Estimates for ideal, clean interfaces

When a cubic Laves phase LuIr₂(100)/cubic BAs(110) stack is calculated with ML-estimated r²SCAN+rVV10 (remark: this method failed a lab check: work of separation), the ideal work of separation is 2.62 J/m².
We ran ML-estimated r²SCAN+rVV10 on Fd-3m LiGa(110) on Fd-3m LuIr2(110) and found that its ideal work of separation is 3.19 J/m².